Surrogate-model predictions

Within estimated r2SCAN+rVV10, cubic ScAl<sub>3</sub> (111) on top of orthorhombic MgTi<sub>2</sub>O<sub>5</sub> (001) (remark: this method failed a lab check: work of separation) is found to have an ideal work of separation (W<sub>sep</sub>) of 1.44 J/m^2.
delafossite PtCoO<sub>2</sub> (0001) on top of hexagonal MoSe<sub>2</sub> (0001) was studied in estimated r2SCAN+rVV10 (remark: this method failed a lab check: work of separation), where its ideal work of separation (W<sub>sep</sub>) equals 2.38 J/m^2.
Within estimated r2SCAN+rVV10, hexagonal NbN (10-10) on top of monoclinic InNbO<sub>4</sub> (110) (remark: this method failed a lab check: work of separation) is found to have an ideal work of separation (W<sub>sep</sub>) of 1.32 J/m^2.
tetragonal Mo<sub>3</sub>B<sub>2</sub> (201) on top of delafossite CuCrO<sub>2</sub> (1-102) was studied in estimated r2SCAN+rVV10 (remark: this method failed a lab check: work of separation), where its ideal work of separation (W<sub>sep</sub>) equals 1.87 J/m^2.
cubic ZnAl<sub>2</sub>O<sub>4</sub> (110) on top of tetragonal ZnGeAs<sub>2</sub> (110) was studied in estimated r2SCAN+rVV10, where its ideal work of separation (W<sub>sep</sub>) equals 1.06 J/m^2.
Within estimated r2SCAN+rVV10, CsCl-type NdHg (111) on top of TiSi<sub>2</sub> (001) [Fddd] is found to have an ideal work of separation (W<sub>sep</sub>) of 2.32 J/m^2.
Within estimated r2SCAN+rVV10, cubic RuAl (100) on top of orthorhombic Te<sub>2</sub>SO<sub>7</sub> (010) (remark: this method failed a lab check: work of separation) is found to have an ideal work of separation (W<sub>sep</sub>) of 1 J/m^2.
hexagonal Mo<sub>2</sub>GaC (10-12) on top of tetragonal Hf<sub>2</sub>Ge (211) was studied in estimated r2SCAN+rVV10, where its ideal work of separation (W<sub>sep</sub>) equals 3.38 J/m^2.
Within estimated r2SCAN+rVV10, P63/mmc Mg(0001) on R-3m BaGeF6(11-20) (remark: this method failed a lab check: work of separation) is found to have an ideal work of separation (W<sub>sep</sub>) of 0.41 J/m^2.
Fm-3m NbN(100) on Im-3m Nb(100) was studied in estimated r2SCAN+rVV10, where its ideal work of separation (W<sub>sep</sub>) equals 2.77 J/m^2.
the Re (0001)–B-terminated MgB<sub>2</sub> (10−14) interface was studied in estimated r2SCAN+rVV10 (remark: this method has passed no lab check, and failed one on pairs that react), where its separation work equals 3.36 J/m^2.
the Li (110)–Zr-terminated ZrB<sub>2</sub> (0001) interface was studied in estimated r2SCAN+rVV10 (remark: this method has passed no lab check, and failed one on pairs that react), where its separation work equals 2.12 J/m^2.
Within estimated r2SCAN+rVV10, Cmcm LaRh(001) on P-3m1 MgBr2(0001) (remark: this method failed a lab check: work of separation) is found to have an ideal work of separation (W<sub>sep</sub>) of 0.35 J/m^2.
Within estimated r2SCAN+rVV10, hexagonal V<sub>2</sub>AlC (0001) on top of rhombohedral Sb<sub>2</sub>Te<sub>2</sub>Se (0001) (remark: this method failed a lab check: work of separation) is found to have an ideal work of separation (W<sub>sep</sub>) of 1.92 J/m^2.
tetragonal PdHg (101) on top of TiSi<sub>2</sub> (021) [Cmcm] was studied in estimated r2SCAN+rVV10, where its ideal work of separation (W<sub>sep</sub>) equals 2.21 J/m^2.
Within estimated r2SCAN+rVV10, monoclinic Ir<sub>4</sub>Si<sub>5</sub> (001) on top of stannite Cu<sub>2</sub>CdGeTe<sub>4</sub> (001) (remark: this method failed a lab check: work of separation) is found to have an ideal work of separation (W<sub>sep</sub>) of 1.4 J/m^2.
Pm-3m CuAu3(110) on Cmcm AgCuS(010) was studied in estimated r2SCAN+rVV10 (remark: this method failed a lab check: work of separation), where its ideal work of separation (W<sub>sep</sub>) equals 1.75 J/m^2.
413 MAX phase AlTi<sub>4</sub>N<sub>3</sub> (0001) on top of FeB-type ZrGe (010) was studied in estimated r2SCAN+rVV10, where its ideal work of separation (W<sub>sep</sub>) equals 3.74 J/m^2.
Within estimated r2SCAN+rVV10, rhombohedral Sb (0001) on top of rutile RuO<sub>2</sub> (100) is found to have an ideal work of separation (W<sub>sep</sub>) of 0.76 J/m^2.
Within estimated r2SCAN+rVV10, orthorhombic CoB (110) on top of tetragonal Cu<sub>2</sub>ZnSnSe<sub>4</sub> (100) (remark: this method failed a lab check: work of separation) is found to have an ideal work of separation (W<sub>sep</sub>) of 1.99 J/m^2.
Within estimated r2SCAN+rVV10, hexagonal WN (0001) on top of NaCl-type LuN (100) (remark: this method failed a lab check: work of separation) is found to have an ideal work of separation (W<sub>sep</sub>) of 3.64 J/m^2.
β-Ta<sub>2</sub>N (10-10) on top of tetragonal Ba<sub>3</sub>SiO<sub>5</sub> (001) was studied in estimated r2SCAN+rVV10 (remark: this method failed a lab check: work of separation), where its ideal work of separation (W<sub>sep</sub>) equals 1.66 J/m^2.
Within estimated r2SCAN+rVV10, orthorhombic PtGe (011) on top of bcc V (111) is found to have an ideal work of separation (W<sub>sep</sub>) of 4.11 J/m^2.
hexagonal Li<sub>3</sub>As (10-10) on top of wurtz-stannite Cu<sub>2</sub>HgSiSe<sub>4</sub> (010) was studied in estimated r2SCAN+rVV10, where its ideal work of separation (W<sub>sep</sub>) equals 0.48 J/m^2.
Within estimated r2SCAN+rVV10, orthorhombic HfSi (210) on top of rhombohedral GeTe (11-20) (remark: this method failed a lab check: work of separation) is found to have an ideal work of separation (W<sub>sep</sub>) of 1.26 J/m^2.
orthorhombic NbB (001) on top of orthorhombic TiSi (110) was studied in estimated r2SCAN+rVV10, where its ideal work of separation (W<sub>sep</sub>) equals 3.64 J/m^2.
tetragonal Sn (101) on top of monoclinic TaON (100) was studied in estimated r2SCAN+rVV10 (remark: this method failed a lab check: work of separation), where its ideal work of separation (W<sub>sep</sub>) equals 0.7 J/m^2.
Within estimated r2SCAN+rVV10, WC-type ZrTe (10-10) on top of tetragonal Bi<sub>2</sub>O<sub>2</sub>Te (101) (remark: this method failed a lab check: work of separation) is found to have an ideal work of separation (W<sub>sep</sub>) of 0.34 J/m^2.
cubic LaPd<sub>3</sub> (111) on top of monoclinic Ga<sub>4</sub>GeO<sub>8</sub> (20-1) was studied in estimated r2SCAN+rVV10 (remark: this method failed a lab check: work of separation), where its ideal work of separation (W<sub>sep</sub>) equals 1 J/m^2.
Within estimated r2SCAN+rVV10, cubic BeS (110) on top of tetragonal CaO<sub>2</sub> (001) is found to have an ideal work of separation (W<sub>sep</sub>) of 0.8 J/m^2.
hexagonal Co (0001) on top of monoclinic ZrO<sub>2</sub> (110) was studied in estimated r2SCAN+rVV10 (remark: this method failed a lab check: work of separation), where its ideal work of separation (W<sub>sep</sub>) equals 1.28 J/m^2.
Fm-3m Cu(111) on P-3m1 SiTe2(01-11) was studied in estimated r2SCAN+rVV10, where its ideal work of separation (W<sub>sep</sub>) equals 1.61 J/m^2.